Machine-learning estimates, not calculations

We ran surrogate r²SCAN+rVV10 on Pm-3m SrHg(100) on I-42d ZnSnAs2(110) (remark: this method failed a lab check: work of separation) and found that its work of separation is 1.62 J/m^2.
We ran surrogate r²SCAN+rVV10 on Cu2SiSe3(010) [Cc] deposited on KLaO2(0001) [R-3m] and found that its work of separation is 0.32 J/m^2.
We ran surrogate r²SCAN+rVV10 on AuSn4(001) [Ccce] deposited on TiAl(101) [P4/mmm] and found that its work of separation is 2.05 J/m^2.
When SrCaSi(001) [Pnma] deposited on BaMg2Bi2(0001) [P-3m1] is calculated with surrogate r²SCAN+rVV10, the work of separation is 1.29 J/m^2.
We ran surrogate r²SCAN+rVV10 on R-3m Bi4Se3(0001) on Im-3m Nb(111) and found that its work of separation is 2.97 J/m^2.
When AlInP2(100) [P-4m2] [zincblende (110)] deposited on Ge2ON2(110) [Cmc21] is calculated with surrogate r²SCAN+rVV10, the work of separation is 1.64 J/m^2.
We ran surrogate r²SCAN+rVV10 on BAs(110) [F-43m] deposited on NdScO3(001) [Pnma] and found that its work of separation is 1.72 J/m^2.
We ran surrogate r²SCAN+rVV10 on CdSe(11-20) [P63mc] deposited on SiO2(110) [I-42d] and found that its work of separation is 0.58 J/m^2.
When I4/mcm Fe2B(211) on I-42d AgAlSe2(110) is calculated with surrogate r²SCAN+rVV10 (remark: this method failed a lab check: work of separation), the work of separation is 1.44 J/m^2.
When YB2(11-20) [P6/mmm] deposited on PrCd(100) [Pm-3m] is calculated with surrogate r²SCAN+rVV10, the work of separation is 2.38 J/m^2.
We ran surrogate r²SCAN+rVV10 on I-43d Y2C3(100) on P4/nmm LiOH(001) (remark: this method failed a lab check: work of separation) and found that its work of separation is 1.06 J/m^2.
When NbB2(0001) [P6/mmm] deposited on TmMg(100) [Pm-3m] is calculated with surrogate r²SCAN+rVV10, the work of separation is 4.22 J/m^2.